Throughout this document, values are a machine-learned model's estimates of what the named functional would produce, not calculations or measurements. Some random noise has been added.

With ML-predicted hybrid DFT (HSE06), the Eb (positive if bound) for neutral defects for a S monovacancy complexed with a Na-on-W substitution in 2H-tungsten disulphide (P6₃/mmc) is 1.9 eV.
In the case of Os (0001)/RuSi (110) with 6.0e14 atoms/cm² of B between film and substrate (remark: this method has passed no lab check, and failed one on pairs that react), the work of separation from ML-predicted r2SCAN+rVV10 is about 4.3 J/m².
The work of separation after relaxation obtained with ML-predicted r2SCAN+rVV10 for the Re (0001)-on-MgO (110) interface carrying S at 9.2 atoms per nm² (remark: this method failed a lab check: a work of adhesion's change between two substrates) is about 0.85 J/m².
We consider a dopant-vacancy complex of composition GaP2V in diamond cubic Si (Fd-3m), for which the ML-predicted hybrid DFT (HSE06) overall cluster binding energy (all species neutral, positive when more stable than the fully separated parts) is 4.3 eV.
For the binding energy (positive if they attract) (between neutral defects) of an Au–Co defect pair (Au_i–Co_Si) in zinc-blende Si0.5Ge0.5 (an ordered alloy), ML-predicted hybrid DFT (HSE06) yields about 2.23 eV.
The interfacial work of separation (both surfaces relaxed, impurity retained by the one that binds it more strongly) that ML-predicted r2SCAN+rVV10 assigns to the Ta (110)/polar orthorhombic hafnia-structured HfO₂ (110) boundary decorated with 2.7 atoms/nm² of Si (remark: this method failed a lab check: a work of adhesion's change between two substrates) is 1.5 J/m².
With ML-predicted DFT (r2SCAN), the interfacial segregation energy (energy at the preferred interface site, taking the semiconductor interior as zero) for the In_Ge substitutional defect at an interface site in the Al/Ge (111) stack (remark: an idealized interface) is about -0.2 eV.
Result for a nickel–carbon defect pair (Ni_i–C_Si) in Si-I, ML-predicted hybrid DFT (HSE06) level, pair binding energy (energy released on pairing) for neutral defects: 0.0 eV.
The pairing energy (neutral defects, positive means attraction) that ML-predicted hybrid DFT (HSE06) assigns to a substitutional Cu impurity neighboring a substitutional N impurity in Si (silicon) is 2.2 eV.
Next is a nearest-neighbor Ca_Si–Mg_Si pair in diamond cubic silicon, where ML-predicted hybrid DFT (HSE06) puts the complex binding energy (energy cost of separating the pair) for neutral defects at 2.18 eV.
ML-predicted r2SCAN+rVV10 puts the relaxed work of separation (impurity left on the energetically preferred surface) for TaC (110) covered first with 13.1 Cl atoms per square nanometre and then with La (111) (remark: this method has passed no lab check, and failed one on pairs that react) at 1.77 J/m².
Within the ML-predicted hybrid DFT (HSE06) approximation, the incremental binding energy (separate cluster and interstitial minus the combined complex, all neutral) for the Ga4V complex in diamond cubic Si (Fd-3m, #227) after capturing a single Pt interstitial takes the value 3.3 eV.
The ML-predicted DFT (r2SCAN) functional places the interfacial segregation energy (energy at the preferred interface site, taking the semiconductor interior as zero) for substitutional Al on the Ge site in the interfacial region of Au/Ge (110) (remark: an idealized interface) at about -1.07 eV.
The ML-predicted r2SCAN+rVV10 functional places the work of separation after relaxation for Ni (111) on RuO₂ (110) with 3.8 S atoms per square nanometre trapped beneath the film (remark: this method has passed no lab check, and failed one on pairs that react) at 1.3 J/m².
Next is interstitial Ag next to interstitial Cl in CuAu-I ordered InGaAs2 (P-4m2, an ordered alloy), where ML-predicted hybrid DFT (HSE06) puts the binding energy of the complex (energy cost of separating the pair) for neutral defects at 0.8 eV.
In the ML-predicted DFT (r2SCAN) description of the CoSi/SiGe (001) heterointerface hosting the Co_i defect (remark: an idealized interface), the segregation energy per dopant atom is -2.90 eV.
We report the ML-predicted hybrid DFT (HSE06) binding energy (positive if they attract) (between neutral defects) for a defect pair of a sulfur vacancy defect and a beryllium-for-tungsten substitution in 2H-tungsten disulfide as about 1.6 eV.
Note on F on O's site next to interstitial Fe in HfO2 (Pca21): binding energy E_b for neutral pair from neutral constituents (positive = bound) with ML-predicted hybrid DFT (HSE06) is about 0.1 eV.
